{"compound": "NaSn", "space_group": "#63", "method": "ML-r2SCAN meta-GGA", "average linear thermal expansion coefficient at 300 K [10⁻⁶/K]": 32.1}
{"compound": "Mg2Pd3Si", "space_group": "#65", "method": "ML-r2SCAN meta-GGA", "average linear thermal expansion coefficient at 300 K [10⁻⁶/K]": 16.6}
{"compound": "praseodymium orthoniobate", "space_group": "#15", "method": "ML-r2SCAN, quasi-harmonic to first order", "direction-averaged linear expansion coefficient α_L(300 K) computed with the r2SCAN functional [10⁻⁶/K]": 11.7}
{"compound": "Sc2Ag2Te3S", "space_group": "P3m1", "method": "ML-r2SCAN+rVV10, quasi-harmonic to first order", "direction-averaged linear expansion coefficient α_L(300 K) computed with the r2SCAN functional [10⁻⁶/K]": 12.7}